Estimates for ideal, clean interfaces

rhombohedral LaAlO₃ (0001) with a β-Ta₂N (112̄1̄) overlayer was studied in ML-r2SCAN+rVV10 (remark: this method failed a lab check: work of separation), where its ideal work of separation (W_sep) equals 1.42 J m-2.

hexagonal PtSn (101̄1) with an orthorhombic Nb₂C (100) overlayer was studied in ML-r2SCAN+rVV10, where its ideal work of separation (W_sep) equals 3.44 J m-2.

δ-UO₃ (110) with a tetragonal CdGeAs₂ (110) overlayer was studied in ML-r2SCAN+rVV10, where its ideal work of separation (W_sep) equals 1.04 J m-2.

orthorhombic SrZrO₃ (001) with an orthorhombic BiInO₃ (100) overlayer was studied in ML-r2SCAN+rVV10, where its ideal work of separation (W_sep) equals 2.56 J m-2.

Cmcm BaPd(010) on R-3m Sb2Te3(0001) was studied in ML-r2SCAN+rVV10 (remark: this method failed a lab check: work of separation), where its ideal work of separation (W_sep) equals 1.1 J m-2.

Within ML-r2SCAN+rVV10, rhombohedral CaGa₂As₂ (112̄0) with an antifluorite Ir₂P (110) overlayer (remark: this method failed a lab check: work of separation) is found to have an ideal work of separation (W_sep) of 2.39 J m-2.

Within ML-r2SCAN+rVV10, orthorhombic IrGe (001) with a hexagonal NiSb (0001) overlayer is found to have an ideal work of separation (W_sep) of 2.95 J m-2.

CsCl-type TlCl (100) with an orthorhombic Bi₂GeO₅ (100) overlayer was studied in ML-r2SCAN+rVV10, where its ideal work of separation (W_sep) equals 0.31 J m-2.

trigonal Ta₂C (011̄1) with a D0a TaNi₃ (001) overlayer was studied in ML-r2SCAN+rVV10, where its ideal work of separation (W_sep) equals 4.13 J m-2.

Within ML-r2SCAN+rVV10, Cmc21 Rb2S3(110) on Pmn21 AgCu2PS4(010) is found to have an ideal work of separation (W_sep) of 0.45 J m-2.

cubic MgRh₂O₄ (100) with a tetragonal InGaAs₂ (001) [zincblende (100)] overlayer was studied in ML-r2SCAN+rVV10, where its ideal work of separation (W_sep) equals 2.75 J m-2.

cubic Ir (111) with a C15 MgCu₂ (110) overlayer was studied in ML-r2SCAN+rVV10, where its ideal work of separation (W_sep) equals 3.98 J m-2.

P-1 HfZrO4(101) [baddeleyite (-101)] on R-3m TlErS2(0001) was studied in ML-r2SCAN+rVV10, where its ideal work of separation (W_sep) equals 0.31 J m-2.

rhombohedral Ba₂BiSbO₆ (112̄0) with a skutterudite IrAs₃ (110) overlayer was studied in ML-r2SCAN+rVV10, where its ideal work of separation (W_sep) equals 0.93 J m-2.

Within ML-r2SCAN+rVV10, rhombohedral KLaTe₂ (0001) with a cubic ZrO₂ (111) overlayer is found to have an ideal work of separation (W_sep) of 0.24 J m-2.

Within ML-r2SCAN+rVV10, Fd-3m Bi2Ir2O7(100) on Pm-3m FeCo(110) is found to have an ideal work of separation (W_sep) of 2.28 J m-2.

cubic CsPbF₃ (110) with a cubic RuSi (110) overlayer was studied in ML-r2SCAN+rVV10, where its ideal work of separation (W_sep) equals 0.91 J m-2.

Pt (001) on TiN (110) (rock salt structure) was studied in ML-r2SCAN+rVV10 (remark: this method has passed no lab check, and failed one on pairs that react), where its separation work equals 3.82 J m-2.

Within ML-r2SCAN+rVV10, half-Heusler VFeSb (110) with a pyrochlore Bi₂Ru₂O₇ (110) overlayer (remark: this method failed a lab check: work of separation) is found to have an ideal work of separation (W_sep) of 2.73 J m-2.

Within ML-r2SCAN+rVV10, A15 Nb₃Au (100) with a CsCl-type ThTe (110) overlayer is found to have an ideal work of separation (W_sep) of 2.57 J m-2.

α-CdP₂ (100) with an orthorhombic ScGe₂ (010) overlayer was studied in ML-r2SCAN+rVV10 (remark: this method failed a lab check: work of separation), where its ideal work of separation (W_sep) equals 1.43 J m-2.

Pnma PtGe(011) on R3m InSe(0001) was studied in ML-r2SCAN+rVV10 (remark: this method failed a lab check: work of separation), where its ideal work of separation (W_sep) equals 0.34 J m-2.

Within ML-r2SCAN+rVV10, P63/mmc Hf3Al3C5(0001) on P63/mmc V2AlC(10-10) is found to have an ideal work of separation (W_sep) of 1.81 J m-2.

Within ML-r2SCAN+rVV10, marcasite-type OsSb₂ (101) with a cubic InSb (100) overlayer is found to have an ideal work of separation (W_sep) of 1.49 J m-2.